Estimates, from a fitted model

# ML-estimated volume per atom [Å³/atom]; ML-estimated Young's modulus E [GPa]
GeHfO5Sr 13.84 142
CrN3Sm 11.94 216
BeCsSb 32.4 45.9
SmAl3Ba2O8 15.29 121
P-42_1m Ca2CoGe2O7 13.54 68
NaPdS4V 21.5 28.6
Pnma PtSe3Sr 24.2 50
Ag12MoN4O4Pd 15.07 55